Estimated by a model fitted to DFT

Crystal  Space group  System  Method  Remark  Result
monoclinic gallium sesquioxide  -  B_Ga–Sr_Ga complex  surrogate hybrid DFT (HSE06)  -  pairing energy (isolated defects minus complex) for E_F at the CBM 0.62 eV
HfO2  Pca21  Sc on Hf's site next to W on Hf's site  ML-hybrid DFT (HSE06)  -  pairing energy (isolated defects minus complex) for Fermi level at the host's own trapped hole's level -0.02 eV
elemental silicon  -  V_Si-mediated Cd_Si diffusion, net charge 0  estimated DFT (r2SCAN)  -  migration barrier 1.76 eV
gallium mononitride  -  Ge_Ga–Ni_i complex  surrogate hybrid DFT (HSE06)  -  pairing energy (isolated defects minus complex) for (Ge_Ga-Ni_i)^{•} from Ge_Ga^{•} + Ni_i^{×} 0.04 eV
InGaZnO4  P2/m  Ba on In's site next to Mn on Zn's site, an ordered alloy  surrogate hybrid DFT (HSE06)  shallow levels aren't counted  acceptor level (0/−1) above E_v 1.7 eV
monoclinic ZrO2  P21/c  Nb on Zr's site next to P on O's site  surrogate hybrid DFT (HSE06)  shallow levels aren't counted  acceptor level (0/−1) above E_v 4.13 eV
alpha-quartz germanium(IV) oxide  No. 152  C_O–V_Ge complex  ML-predicted hybrid DFT (HSE06)  -  pairing energy (isolated defects minus complex) for neutral pair from neutral constituents 5.82 eV
zincite (ZnO)  -  B substitutional on Zn next to an As substitutional on Zn  surrogate hybrid DFT (HSE06)  shallow levels aren't counted  transition level (+4/+3) above E_v 0.82 eV